Surrogate-model predictions

Task: estimate the surrogate HSE06 result for the nearest-neighbour pair of interstitial N and the Zn-on-Si substitution in Si-I.
Answer: binding energy associated with Zn_Si(0) + N_i(+1) → Zn_Si–N_i(+1) 1.51 eV